Estimated by a model fitted to DFT

ML-r2SCAN+rVV10 gives a film of V (110) on HfC (001) (remark: this method has passed no lab check, and failed one on pairs that react) a separation work of 3.8 J m-2.
ML-r2SCAN+rVV10 gives Fddd TiSi2(010) on I4/mmm La2BiO2(101) an ideal work of separation (W_sep) of 1.5 J m-2.
ML-r2SCAN+rVV10 predicts that TiSi2 (001) (Fddd) covered by Ni3N (0001) has an ideal work of separation (W_sep) of 4.9 J m-2.
ML-r2SCAN+rVV10 gives F-43m CdTe(111)A on Pa-3 RuTe2(111) an ideal work of separation (W_sep) of 1.2 J m-2.
ML-r2SCAN+rVV10 gives Im-3m Mo(110) on P63/mmc AlTi4N3(0001) an ideal work of separation (W_sep) of 5.8 J m-2.
ML-r2SCAN+rVV10 predicts that Pt(001) on NbC(001) (rock salt structure) (remark: this method has passed no lab check, and failed one on pairs that react) has a separation work of 3.5 J m-2.
ML-r2SCAN+rVV10 predicts that RbLaO2 (0001) covered by MgBe2N2 (0001) has an ideal work of separation (W_sep) of 0.2 J m-2.
ML-r2SCAN+rVV10 predicts that P4/nmm HfSiS(001) on I4/m Zr5Te4(110) has an ideal work of separation (W_sep) of 0.6 J m-2.
ML-r2SCAN+rVV10 predicts that PtCoO2 (0001) covered by Nb3Si (100) has an ideal work of separation (W_sep) of 6.1 J m-2.
ML-r2SCAN+rVV10 gives CaNb2O4 (100) covered by HfTe3 (001) (remark: this method failed a lab check: work of separation) an ideal work of separation (W_sep) of 1.2 J m-2.
ML-r2SCAN+rVV10 predicts that SrPd5 (0001) covered by MnPt (110) has an ideal work of separation (W_sep) of 3.8 J m-2.
ML-r2SCAN+rVV10 gives tetragonal PbTiO3 (100) covered by ScAl3 (110) (remark: this method failed a lab check: work of separation) an ideal work of separation (W_sep) of 2.2 J m-2.